Machine-learning estimates for real and hypothetical materials (not calculations).

compound & space group & method & zero-point energy correction [meV/atom] \\
\hline
triclinic SrCuP2O7 & P-1 & ML-r2SCAN meta-GGA & 89 \\
monoclinic TeSe2O6 & P2_1 & ML-r2SCAN meta-GGA & 63 \\
monoclinic Sr2Pd(VO4)2 & C2/m & ML-r2SCAN meta-GGA & 67 \\
orthorhombic BaAg2SnSe4 & I222 & ML-r2SCAN+rVV10 & 21 \\